Rough figures, taken from calculations and perturbed at random

compound  symmetry  system  functional  remark  result
m-ZrO2  -  niobium-for-zirconium substitution neighboring a scandium-for-zirconium substitution  approximate HSE06  -  transition level below conduction band (0/-1) 1.25 eV
2H-MoS2  P63/mmc  C on S's site next to Se on S's site  approximate HSE06  C_S–Se_S(-1) has its parts in two layers  transition level below conduction band (0/-1) 0.48 eV
monoclinic HfZrO4 (hafnium zirconium oxide)  Pc, No. 7  scandium-for-hafnium substitution neighboring a scandium-for-hafnium substitution, modeled as an ordered alloy  approximate HSE06  the host may rearrange around Sc_Hf–Sc_Hf(+1)  transition level below conduction band (+1/0) 5.06 eV
alpha-Al2O3  -  germanium-for-aluminum substitution neighboring a silicon-for-aluminum substitution  approximate HSE06  -  transition level below conduction band (0/-2) 1.87 eV
low quartz (SiO2)  -  gallium-for-silicon substitution neighboring a sulfur-for-oxygen substitution  approximate HSE06  -  transition level below conduction band (+2/+1) 5.91 eV
GaN (gallium nitride)  -  cadmium-for-gallium substitution neighboring a vacancy on the nitrogen sublattice  approximate HSE06  -  transition level below conduction band (+2/0) 2.72 eV
InP (indium phosphide)  -  beryllium-for-indium substitution neighboring a beryllium-for-indium substitution  approximate HSE06  the host may rearrange around Be_In–Be_In(0)  transition level below conduction band (0/-2) 0.89 eV
monoclinic Ga2O3  -  aluminum-for-gallium substitution neighboring a vacancy on the gallium sublattice  approximate HSE06  Al_Ga–v_Ga can rearrange into a lower defect  transition level below conduction band (0/-1) 2.74 eV
β-Si3N4  -  carbon-for-nitrogen substitution  approximate HSE06  -  transition level below conduction band (+1/0) 4.45 eV
HfO2  Pca21  Sr on Hf's site next to a vacancy of O  approximate HSE06  -  transition level below conduction band (-2/-4) 0.56 eV
C  Fd-3m  N on C's site next to a vacancy of C  approximate HSE06  -  transition level below conduction band (+1/0) 4.64 eV
2H-WSe2  P63/mmc  Re on W's site next to a vacancy of Se  approximate HSE06  -  transition level below conduction band (0/-1) 0.5 eV